Approximate values from a learned model for known or invented materials (not calculations):

PbNi2Nb2O8 (0001) (R-3) | ML-r2SCAN+U | ionization energy 5.9 eV
Rb3Ca2Fe3P9 (110) (Pccn) | ML-r2SCAN | ionization energy 2.6 eV
Ho2(SeO3)3 (111) (P-1) | ML-r2SCAN (remark: 4f levels left out) | ionization energy 6.6 eV
Tl2Ca3O6 (100) (P4/mnc) | ML-r2SCAN+U+rVV10 | ionization energy 5.3 eV
Ge3Te2S (11-20) (P3m1) | ML-r2SCAN+rVV10 | ionization energy 4.9 eV
Y8MgCd3Se16 (110) (P-4m2) | ML-r2SCAN+rVV10 | ionization energy 5.7 eV
CaCO3 (10-14) (R-3c) | ML-r2SCAN | ionization energy 6.2 eV
Ca3CdF8 (111) (Pm-3m) | ML-r2SCAN | ionization energy 8.3 eV
NiSc2O4 (210) (Fd-3m) | ML-r2SCAN+U | ionization energy 5.0 eV
CsZr4O4(NO4)3 (001) (P-42m) | ML-r2SCAN | ionization energy 5.5 eV
Sr23CaHf4O32 (130) (Cmmm) | ML-r2SCAN | ionization energy 3.7 eV
La2MoO6 (010) (Pmn2_1) | ML-r2SCAN | ionization energy 6.3 eV
Rb2AgB3O3F6 (Imm2), (001) surface | ML-r2SCAN | ionization energy 5.2 eV
LiZn6Mo16TcO56 (P1), (03-1) surface | ML-r2SCAN | ionization energy 6.4 eV
KBe4P3 (101) (P4/mmm) | ML-r2SCAN | ionization energy 3.6 eV
Sr2HfS4 (111) (Pbam) | ML-r2SCAN+rVV10 | ionization energy 4.7 eV
Rb2CuRhF6 (111) (Fm-3m) | ML-r2SCAN | ionization energy 3.7 eV
K2S3 (310) (Cmc2_1) | ML-r2SCAN+rVV10 | ionization energy 3.9 eV
RbCuO (131) (Cmcm) | ML-r2SCAN+rVV10 | ionization energy 2.5 eV
LiMgBi (100) (F-43m) | ML-r2SCAN | ionization energy 4.0 eV
RaSc3Be3InSe6O4 (21-31) (R-3) | ML-r2SCAN+rVV10 | ionization energy 5.4 eV
NaBaScMoO6 (F-43m), (111) surface | ML-r2SCAN | ionization energy 4.6 eV
Ba2PtF4 (001) (Pnma) | ML-r2SCAN+rVV10 | ionization energy 3.3 eV
Ti(TeO3)2 (011) (P2_1/c) | ML-r2SCAN+rVV10 | ionization energy 6.8 eV
MgZnGe2B4N8 (210) (Pc) | ML-r2SCAN | ionization energy 5.4 eV
Li2AuSc2O4F (R-3m), (0001) surface | ML-r2SCAN | ionization energy 5.3 eV
LiIrS2 (0001) (R-3m) | ML-r2SCAN+rVV10 | ionization energy 3.0 eV
Ba2V5O8(PO4)4 (30-1) (Cm) | ML-r2SCAN+U+rVV10 | ionization energy 6.7 eV
ZnAlSbS (10-10) (P3) | ML-r2SCAN | ionization energy 5.1 eV
PBaN9 (100) (P2_1/c) | ML-r2SCAN+rVV10 | ionization energy 6.5 eV
Ho6WO12 (0001) (R-3) | ML-r2SCAN (remark: 4f levels left out) | ionization energy 6.2 eV
MgAl2SnAs4 (102) (I-42m) | ML-r2SCAN | ionization energy 5.4 eV